Crystal; Symmetry; Case; Theory; Remark; Result
Cu4YSr; Immm; -; ML-r²SCAN; -; Drude plasma frequency 4.75 eV
NbSi4N7; F-43m; neutral nitrogen vacancy defect (VN), nitrogen-rich environment; ML-r²SCAN; -; formation enthalpy 3.25 eV
AlTa5Sb3; R-3m; -; ML-r²SCAN; -; K_0 130 GPa
ZnCuAcP2; P3m1; native phosphorus interstitial (P_i); an ML model of the study of a defect (r²SCAN, against HSE06's band edges); further charges may be stable; defect formation energy at mid-gap under the most favorable growth conditions 2.47 eV